ThHfTa2C4 (P-6m2) by ML-DFT (r2SCAN) => intraband plasma frequency 4.1 eV
SrLaPt2Zn2 (P-3m1) by ML-DFT (r2SCAN) => intraband plasma frequency 4.4 eV
scandium gold antimonide ScAu₂Sb₂ (#59) by ML-DFT (r2SCAN) => intraband plasma frequency 4.1 eV
ordered CaIr₂Sn₀.₅Ge₁.₅ (#115) by ML-DFT (r2SCAN) => intraband plasma frequency 3.8 eV
intermetallic Ca₂Cu₃Ga₅ (#72) by ML-DFT (r2SCAN) => intraband plasma frequency 5.0 eV
La5Ru2Pt2 (Cmce) by ML-DFT (r2SCAN) => intraband plasma frequency 2.2 eV
CaYZn4 (Immm) by ML-DFT (r2SCAN) => intraband plasma frequency 4.7 eV
Rh₄SiSb₃ (#6) by ML-DFT (r2SCAN) => intraband plasma frequency 3.3 eV
intermetallic MgCu₆Al₆ (#191) by ML-DFT (r2SCAN) => intraband plasma frequency 5.3 eV
intermetallic Ba₂AgZn₄Al₃ (#115) by ML-DFT (r2SCAN) => intraband plasma frequency 4.2 eV
intermetallic Mg₁₂Sc₆Al₃Zn₈ (#10) by ML-DFT (r2SCAN) => intraband plasma frequency 3.2 eV
intermetallic GdMg₂Ag (#189) by ML-DFT (r2SCAN) => intraband plasma frequency 3.0 eV